Estimates for ideal, clean interfaces

1. P6/mmm CoSn(10-10) on Im-3m Mo(110): ML-estimated r2SCAN+rVV10 work of separation 4.06 J/m²